Properties predicted by machine learning (not simulated directly).

KRbLaTaO5 (space group P4/nmm) | ML-r2SCAN (remark: without LO-TO splitting) | highest zone-center phonon frequency 832 cm⁻¹
tetragonal Zr3GeO8(101)/orthorhombic BaI2(100) | ML-r²SCAN+rVV10 with HSE06 band edges | valence offset (film less substrate) -1.43 eV
ScSn2 on GaN(000-1) | ML-r²SCAN with HSE06 band edges (remark: this method failed a lab check) | electron barrier 0.44 eV
junction between InxGa1−xAs (x = 0.3125) and In0.125Al0.875As0.25P0.75, (001) orientation, at the in-plane lattice constant of Al0.6875Ga0.3125P | ML-HSE06+SOC (remark: this method failed a lab check) | electron barrier from the first layer into the second -0.07 eV
Al3Mg gate on Al2O3 | ML-r2SCAN (remark: a learned potential made the glass) | unrelaxed work of separation 1.65 J/m²
junction between AlxGa1−xN (x = 0.4375) and ZnO, (10−10) orientation, at the in-plane lattice constant of GaN | ML-HSE06+SOC (remark: this method failed a lab check) | hole barrier from the first layer into the second -0.32 eV
amorphous SiO2/HfO2 with a mixed-oxide dipole layer (50% La, 50% W) | ML-r2SCAN (remark: a learned potential made the glass; this method failed a lab check; the HfO2 is largely crystalline) | threshold shift -0.418 V
melt-quenched amorphous Ga18Ge26Se6S50 (at.%) | ML-r²SCAN+D3 (remark: a learned potential made the glass) | predicted gap without tail states 2.03 eV
crystalline TaSnN2 gate on ZrO2 | ML-r2SCAN (remark: a learned potential made the glass) | unrelaxed work of separation 1.24 J/m²
Fr2Si4O9 (space group P-1), neutral O vacancy, O-rich | ML-r2SCAN | formation energy 5.46 eV
R-3c Al2O3(0001) on F-43m AlP(110) | ML-r²SCAN+rVV10 (remark: this method failed a lab check) | work of separation 1.11 J/m²
(001)-oriented orthorhombic SrCaSn3S6 surface (space group Pbcn, no. 60), from the bulk band edges | ML-HSE06 | ionization potential 5.66 eV
LiTlS3 (space group Cm), (010) surface | ML-r²SCAN+rVV10 | surface energy 0.37 J/m²
cubic NdMg2(111)/orthorhombic CaSnO3(010) | ML-r²SCAN+rVV10 (remark: this method failed a lab check) | work of separation 3.86 J/m²
crystalline TaZrN2 on amorphous HfO2 with 7 O/nm² between them | ML-r2SCAN (remark: a learned potential made the glass; this method failed a lab check) | effective work function 4.37 eV
melt-quenched amorphous Si0.52Ta0.4Mg0.08O1.49N0.42 | ML-r2SCAN (remark: a learned potential made the glass) | formation energy -2.44 eV/atom